ML-DFT (r2SCAN) gives Hf as a dilute alloying solute in Ga (gallium) [I4/mmm] a heat of solution with respect to the pure elemental solute of -0.93 eV.
ML-DFT (r2SCAN) predicts that W4Ni3Al3Ta6 [Pm-3m] has an average linear thermal expansivity at room temperature of 6.3 10⁻⁶/K.
ML-DFT (r2SCAN) predicts that the (-121) surface of SrMg8Be7Te4Se12 [P1] has a surface energy γ of 0.43 J m-2.
ML-DFT (r2SCAN) predicts that Co2Fe9Zr8Hf(112) surface [Pmmm] has a surface energy γ of 2.14 J m-2.
ML-r²SCAN with HSE06 band edges gives a Pd2Si/GaN (10-10) Schottky junction (remark: this method failed a lab check) an electron barrier height of 1.05 eV.
ML-r²SCAN+rVV10 with HSE06 band edges gives a BN (110) [F-43m]/Ar (111) [Fm-3m] stack a valence band discontinuity ΔEv (positive if higher in BN) of 3.28 eV.
ML-r²SCAN+rVV10 gives amorphous PbO-Al2O3-HfO2 (molar ratio 40.7:19.8:39.5) (remark: a learned potential made the glass) an E_form of -2.87 eV atom⁻¹.
ML-r²SCAN+rVV10 predicts that CdH22C28N2O8 [C2/c] has an electron effective mass of 8.3 m_e.
an ML model of the study of adsorption in HSE06+D4 (starting from r²SCAN's structures) gives the (110) surface of AgInO2 [P-4] an E_ads of OH (HSE06+D4) of 1.31 eV.
ML-PBEsol with spin–orbit coupling predicts that Sc2AsTe [P6_3/mmc] has an electron-phonon resistivity at 300 K of 25.8 μΩ-cm.
ML-DFT (r2SCAN) predicts that Mg3Gd4Tb6Ca2Se20 [I4/m] has a low-frequency dielectric constant of 18.6.
ML-r²SCAN, with HSE06's ε∞ gives Y12Ge5S28 [P1] a low-frequency dielectric constant of 16.7.
ML-DFT (r2SCAN) predicts that amorphous SiO2/HfO2 with an oxide layer of 50% Nd and 50% Dy, at 3.6×10¹⁴ cations/cm² (remark: a learned potential made the glass; this method failed a lab check; the HfO2 is largely crystalline) has a threshold voltage shift ΔVth of -0.494 V.
ML-hybrid DFT (HSE06) gives TiCdCuTlSe3S [P1] a predicted bandgap of 1.87 eV.
ML-r²SCAN+rVV10 with HSE06 band edges gives a Cu3Au (111) coating on Ta3N5 (110) an electron barrier height of 0.40 eV.
ML-DFT (r2SCAN) predicts that amorphous SiO2/HfO2 with a dipole layer of W oxide (3.6×10¹⁴ cations/cm²) (remark: a learned potential made the glass; this method failed a lab check; the HfO2 is largely crystalline) has a threshold voltage shift ΔVth of -0.222 V.
ML-DFT (r2SCAN) predicts that BeGe3O7 [Cmcm] has a K0 of 215 GPa.
ML-DFT (r2SCAN) predicts that Zn4Sc3Si4 [Immm] has a ΔEf of -0.46 eV atom⁻¹.
ML-r²SCAN+rVV10 predicts that amorphous Te44Ge32Ga24 (remark: a learned potential made the glass) has a mass density of 5.38 g/cc.
ML-r²SCAN and r²SCAN+rVV10 predicts that AlSbSe3S [P1] has a low-frequency dielectric constant of 9.8.
ML-DFT (r2SCAN) gives a neutral Na vacancy in Na2CuSe2 [Cmc21] (Na-rich) a defect formation enthalpy ΔHf of 2.50 eV.
ML-r²SCAN+U on a learned potential's paths gives Ta vacancy (Va_{Ta}) diffusion in Ta2Cu2O7 [P-1] (ion charge: 2, path: the easiest) a migration energy barrier of 2.47 eV.
ML-DFT (r2SCAN) gives amorphous SiO2/HfO2 with a mixed-oxide dipole layer (75% Y, 25% Cs) (remark: a learned potential made the glass; this method failed a lab check; the HfO2 is largely crystalline) a threshold voltage shift ΔVth of -0.789 V.
ML-r²SCAN with HSE06 band edges predicts that Mn_{Mg} in Mg2Ca2GeSi [P4mm] (at the chemical potential limit most favorable to the defect) (remark: further charges may be stable) has a formation energy ΔEf with the Fermi level at the center of the bandgap of 0.28 eV.
ML-r²SCAN+rVV10 with HSE06 band edges predicts that the 1L Bi2Te3/Ag (100) interface (remark: this method failed a lab check) has an electron barrier height of -0.81 eV.
ML-r²SCAN+rVV10 predicts that amorphous Si53Hf25B18Ir4 oxynitride with 40% N (remark: a learned potential made the glass) has a mass density of 4.71 g/cc.
ML-r²SCAN+rVV10 predicts that R-3c FeBO3(10-14) on Fd-3m LiGa(111) (remark: this method failed a lab check) has a work of separation per unit area of 1.48 J m-2.
ML-r²SCANh predicts that LaAl2As3 [Cmc21] has a predicted bandgap of 1.26 eV.
ML-DFT (r2SCAN) predicts that Sr2YNbO6 (strontium yttrium niobate) [Pn-3] has a low-frequency dielectric constant of 40.0.
ML-r²SCAN+rVV10 with HSE06 band edges gives the 1L α-In2Se3 (octahedral In down)/Pd (111) interface (remark: this method failed a lab check) an electron barrier height of -0.20 eV.
ML-r²SCAN with HSE06 band edges predicts that an YRh/β-Ga2O3 (100) Schottky junction (remark: this method failed a lab check) has an electron barrier height of 0.07 eV.
ML-r²SCAN+rVV10 with HSE06 band edges gives NbAs2 (001) [C2/m]/Zn2SnO4 (001) [Imma] [spinel (100)] (remark: this method failed a lab check) an electron barrier height of -0.13 eV.